Estimated by a model fitted to DFT

estimated r2SCAN+rVV10 gives tetragonal Cu₂ZnSnS₄(001)/monoclinic ZnAs₂(100) a work of separation of 0.9 J/m².